CaAg (001) (Cmcm)/Li3TaO4 (001) (C2/c) | ML-r2SCAN+rVV10 with HSE06 band edges (remark: this method failed a lab check) | electron barrier 1.16 eV
Nb2Zn3Bi2Se3S8 in Cc, neutral S vacancy, S-rich | ML-r2SCAN meta-GGA | formation energy 2.14 eV
Pd5Al in No. 62 | ML-r2SCAN meta-GGA | resistivity at 300 K 12.1 μΩ cm
Y3Sc7 in No. 12 | ML-r2SCAN meta-GGA | plasma frequency 1.92 eV
Ca3MoOs3O10 in No. 155 | ML-r2SCAN meta-GGA | mean linear thermal expansion at 300 K 5.0 ppm/K
amorphous Se-Si-As (10 at.% Si and 9 at.% As, balance Se) | ML-r2SCAN+D3 (remark: a learned potential made the glass) | formation energy -0.08 eV/atom
Sr14V7Hg2PO32F8 in No. 12 | ML-DD-RSH-CAM with spin-orbit coupling | predicted band gap 6.04 eV
Cs2PaF7 in P-4 | ML-r2SCAN meta-GGA | formation energy -3.73 eV per atom
Pb (111)/rutile-type SiO2 (110) interface | ML-r2SCAN+rVV10 (remark: this method failed a lab check) | work of separation 0.45 J/m²
W-B-Cr glass (33 at.% B and 21 at.% Cr, balance W) | ML-r2SCAN meta-GGA (remark: a learned potential made the glass) | density 13.87 g/cm³
La3Si2Ge4Pd3Pt3 in P4/nmm | ML-r2SCAN meta-GGA | plasma frequency 4.09 eV
LiSc4Ge4 in No. 62 | ML-r2SCAN meta-GGA | shear modulus 55 GPa
CaNi2Sb2 in P21/m | ML-r2SCAN meta-GGA | plasma frequency 4.00 eV
V2Ge2N in No. 194 | ML-r2SCAN+rVV10 | plasma frequency 4.25 eV
Pd2CuAu4 in No. 12, interchange of one Au atom and one Pd atom, charge: 0 | ML-r2SCAN meta-GGA | energy to exchange two nearby atoms 0.09 eV
Cs2TlCdBi2Br13 in P2 | ML-r2SCAN+rVV10 | formation energy -1.08 eV per atom
K2BaHf3MnF15 in No. 2 | ML-r2SCAN meta-GGA | electronic permittivity by r2SCAN 2.40
hafnium(IV) silicate (HfSiO4) in No. 88, oxygen-site antimony | ML-HSE06 hybrid DFT (remark: further charges may be stable) | transition level above valence band (+1/0) 3.48 eV
amorphous Sb66Te34 | ML-r2SCAN+rVV10 (remark: a learned potential made the glass) | density 6.07 g/cm³
DyBi3 in No. 204, neutral dysprosium vacancy defect, Dy-rich | ML-r2SCAN meta-GGA | formation energy 3.09 eV
ordered Sr0.5Ca0.5HgO2 in No. 160 | ML-r2SCAN meta-GGA | mean electron effective mass 0.59 electron masses
Na4MgMnCo2F14 in R-3, at 300 K | ML-r2SCAN+U | isotopically pure lattice thermal conductivity 1.62 W/(m K)
Ag3NbSe4 in No. 215, antisite niobium on the silver sublattice | ML-DD-RSH-CAM (remark: further charges may be stable) | transition level above valence band (0/-1) 2.34 eV
BaRa3Cu4Te8O24 in No. 2 | ML-r2SCAN and HSE06 | static dielectric constant 13.1